Throughout this document, values are a machine-learned model's estimates of what the named functional would produce, not calculations or measurements. Some random noise has been added.

The surrogate r2SCAN data give the interfacial dopant segregation energy for interstitial O at the boundary between Ge(001) and a film of Al (fcc) (remark: an idealized interface) as -2.5 eV.
The surrogate r2SCAN data give the segregation energy (best interface site versus semiconductor bulk, negative values favour pile-up) for the vanadium interstitial in the interfacial region of Ag/Ge(111) (remark: an idealized interface) as -1.6 eV.
Note on Bi on a host lattice site at the plane of contact between NiSi2 and Si(110) (remark: an idealized interface): bulk-to-interface transfer energy (dopant energy at the best interface site minus that in the semiconductor) with surrogate r2SCAN is about -0.4 eV.
Within surrogate r2SCAN, the energy of segregation (dopant at the optimal interface site minus dopant in the semiconductor) for a single Sc interstitial at an interface site in the a-Al0.6Nd0.4O1.5/Si(001) stack (remark: an idealized interface; a learned potential made the glass) comes to -2.4 eV.
In this work, the segregation energy for a single Mn interstitial at the interface of Si(110) with an overlayer of Os (remark: an idealized interface) at the surrogate r2SCAN level is about -2.29 eV.
What does surrogate r2SCAN give for the interface segregation energy (referenced to the dopant inside the semiconductor, negative if the best interface site attracts it) of an interface between ScSn2 and Si(110) containing a single As atom replacing Si (remark: an idealized interface)? -1.1 eV.
